Learned estimates of DFT results for materials that may not exist.

Calculations on FeGeB glass (atomic ratio Fe:Ge:B = 56:14:30) with ML-DFT-r2SCAN (remark: a learned potential made the glass) yield a ΔE_f of 0.05 eV/atom.

With ML-r2SCAN+rVV10, we obtain for tetragonal WSi2(101) on top of tetragonal MgF2(110), lattice match 3 (remark: this method failed a lab check) an ideal work of separation of 0.39 J/m².

With ML-DFT-r2SCAN, we obtain for Rh2Ga3 [P-3m1] a shear modulus of elasticity of 46.3 GPa.

Calculations on Pb–Bi–O glass (24.7 at.% Pb, 20.2 at.% Bi and 55.1 at.% O) with ML-DFT-r2SCAN (remark: a learned potential made the glass) yield a static dielectric constant ε_0 of 20.8.